Rough figures, taken from calculations and perturbed at random.

In the approximate HSE06+SOC description of sample 3 of the Si<sub>0.5</sub>Ge<sub>0.5</sub>/amorphous Ti<sub>0.50</sub>(Si,Ge)0.50 junction with P in place of Si at site 1 of plane 2 (coordination shell: 4 Si), the dopant segregation energy referenced to the bulk is about -0.67 eV.
[approximate DFT (r2SCAN)] The segregation energy per defect for a (21-30) grain boundary in ruthenium with carbon occupying interstitial position 2 is -1.1 eV.
For the binding energy E<sub>b</sub> (Li<sub>Mg</sub> (q = 0) + Li<sub>Mg</sub> (q = 0) ⇌ (Li<sub>Mg</sub>–Li<sub>Mg</sub>) (q = 0), positive = bound) for the (Li<sub>Mg</sub>–Li<sub>Mg</sub>) defect complex in magnesia (Fm-3m, cubic), the approximate PBE0 value is about 1.0 eV.
For B migration by the interstitial mechanism in NiSi (Pnma, orthorhombic), the migration barrier ΔE<sub>m</sub> in all three dimensions (upper limit) expected from approximate DFT (r2SCAN) is about 0.9 eV.
If approximate DFT (r2SCAN) is used for Ti migration by the vacancy mechanism in W (Im-3m, bcc, on W's site, paired with a vacancy of W), the resulting 3D migration barrier is about 1.66 eV.
Using approximate hybrid DFT (HSE06), we find that the E<sub>c</sub> − ε(+/0) for F on C's site next to a vacancy of Si in 4H-SiC (P63mc) is about 1.19 eV.
Within approximate hybrid DFT (HSE06), the ε(6+/5+) − E<sub>v</sub> for the (F<sub>O</sub>–N<sub>O</sub>) defect complex in A-type lanthanum(III) oxide (remark: the host may rearrange around F_O–N_O(+6); F_O–N_O(+6) may not be converged; the host may rearrange around F_O–N_O(+5); F_O–N_O(+5) may not be converged) comes to 0.81 eV.
The entry for P63/mmc MoTe2(0001) on P-3m1 La2O3(0001) records the approximate r²SCAN+rVV10 with HSE06 band edges valence-band offset (MoTe<sub>2</sub> minus La<sub>2</sub>O<sub>3</sub>) as 1.10 eV.
With approximate DFT (r2SCAN), the partition energy E<sub>part</sub> (in In<sub>0.5</sub>Al<sub>0.5</sub>As − in In<sub>0.5</sub>Ga<sub>0.5</sub>As) for Bi in place of As at the interface of In0.5Al0.5As on In0.5Ga0.5As(001) (1.44×10¹⁴ per cm²) is 0.18 eV.
For a-Mo<sub>0.33</sub>Si<sub>0.67</sub>/Si interface model 1 with Al_Si in plane 4 (site 1, 4 Si in the first shell), the dopant segregation energy referenced to the bulk at the approximate HSE06+SOC level of theory is -0.5 eV.
Approximate r²SCAN+rVV10 puts the separation work for Pm-3m SrTiO3(110) on Ia-3 Y2O3(110) at about 1.02 J/m2.
The predicted ε(0/2−) − E<sub>v</sub> for interstitial F next to interstitial F in monoclinic ZrO2 (P21/c) (remark: the host may rearrange around F_i–F_i(0)), using approximate DFT (r2SCAN), is about 1.5 eV.
We consider migration of the F interstitial in rutile stannic oxide (P4<sub>2</sub>/mnm, tetragonal, 1- charge state), for which the approximate DFT (r2SCAN) migration barrier height along [0 0 1] is 0.58 eV.
The predicted solute-vacancy binding energy (positive when binding is favorable) for Va<sub>Pt</sub>-mediated Zn<sub>Pt</sub> diffusion in fcc platinum (Fm-3m, cubic), using approximate DFT (r2SCAN), is about 0.0 eV.
We consider a Σ3(111) grain boundary in Cu with its tight atom taken out, in a 3-fold cell, for which the approximate DFT (r2SCAN) segregation energy per defect is -0.13 eV.
